Neither calculated nor measured, every value below is a machine-learned model's estimate of what the named method would find. Some random noise has been added.

In estimated r2SCAN, the work of separation (relaxed separated slabs minus the joined interface, per unit area, with the impurity on its preferred side) associated with the Cr(110)/B-type pentoxide-type Ta2O5(111) junction incorporating a sheet density of 5.0e14 Cl atoms per cm² (remark: not checked against measurements) is about 0.1 J/m2.
When Pt at an interstitial site at the interface of Si(001) with an overlayer of W (bcc) (remark: an idealized interface) is treated with estimated r2SCAN, the best-site segregation energy (interface minus semiconductor interior) is -2.6 eV.
Using estimated r2SCAN, we find that the impurity-modified work of separation for Pt3Sn(111) in contact with CaF2(111) (fluorite structure) across an interface containing 9.0e14 atoms/cm² of Si (remark: not checked against measurements) is 0.29 J/m2.
Within estimated HSE06, the pair binding energy (energy of the isolated neutral defects minus that of the neutral pair) for Sc on the Mo sublattice and a single Cr adatom on neighbouring sites in monolayer MoS2 comes to 2.4 eV.
When the Ga_Ge substitutional defect at the plane of contact between CoSi2 (fluorite type) and Ge(001) (remark: an idealized interface) is treated with estimated r2SCAN, the segregation energy (final minus initial energy as the dopant leaves the semiconductor interior for the best interface site) is about -0.4 eV.
Going by estimated r2SCAN, the segregation energy (energy change on moving the dopant from inside the semiconductor to its most stable interface site) for an extra Ta atom between lattice sites in the interfacial region of Cu (fcc)/Si(110) (remark: an idealized interface) should be -2.0 eV.
Note on a substitutional Mo atom in the first coordination shell of Cd substituting for Si in silicon: pair dissociation energy (energy needed to split the neutral pair into isolated neutral defects) with estimated HSE06 is 0.3 eV.
